- YTi14InSn7 (space group Pnma), (001) surface: ML-r2SCAN+rVV10 γ_surf 1.7 J/m^2
- Gd4Fe3B6 (space group C2/m): ML-DFT (r2SCAN) (remark: without LO-TO splitting) highest phonon wavenumber at q = 0 (without LO–TO splitting) 891 cm⁻¹
- In6AlAs7 (space group R3): ML-DFT (r2SCAN) high-frequency relative permittivity 12
- palladium (100) contact to zirconium nitride chloride monolayer: ML-r2SCAN+rVV10 with HSE06 band edges (remark: this method failed a lab check) Schottky barrier to the conduction band 0.2 eV